These notes report only estimates from a machine-learned model of what the named methods would give, not calculations or measurements. Some random noise has been added.

For a film of Os (0001) on Fe2P-type Pd₂Si (112̄1) with O at 0.62 monolayer coverage at the interface (remark: not checked against measurements), the work of separation (relaxed separated slabs minus the joined interface, per unit area, with the impurity on its preferred side) expected from ML-estimated r²SCAN is 1.3 J m-2.
With exchange and correlation described by ML-estimated r²SCAN, the relaxed work of separation (impurity left on the energetically preferred surface) for aluminium diboride-type ScB₂ (101̄1) covered first with Cr at an areal density of 10.7 nm^-2 and then with Mo (110) (remark: not checked against measurements) is 4.14 J m-2.
The ML-estimated r²SCAN prediction for the work of separation (relaxed, with the impurity staying on whichever surface gives the lower energy) of CuZn (110) on FeSi-type CoSi (110) with 6.5 atoms/nm² of P where the two meet (remark: not checked against measurements) is about 1.40 J m-2.
Checked the ML-estimated r²SCAN+rVV10 relaxed work of separation (impurity left on the energetically preferred surface) for Nb (110) bonded to rock salt-type HfN (110) with 1.1e15 F atoms per square centimetre in between (remark: this method has passed no lab check, and failed one on pairs that react) and got 0.85 J m-2.
As for the interface between Cd (0001) and lithium niobate-type LiNbO₃ (112̄0) containing C impurities at 6.1e14 cm⁻² (remark: this method failed a lab check: a work of adhesion's change between two substrates), the relaxed separation work with ML-estimated r²SCAN+rVV10 comes out at 0.46 J m-2.
For a system consisting of the W (110)/ZrO₂ (110) (polar orthorhombic hafnia type) interface after the addition of 5.4 atoms of O per square nanometre (remark: this method failed a lab check: a work of adhesion's change between two substrates), the ML-estimated r²SCAN+rVV10 relaxed work of separation is about 1.7 J m-2.
For Ba (110) bonded to rock salt-type MgO (001) with N at a dose of 1.0e15 cm^-2 in between (remark: this method failed a lab check: a work of adhesion's change between two substrates), the relaxed separation energy per unit area at the ML-estimated r²SCAN+rVV10 level of theory is 0.4 J m-2.
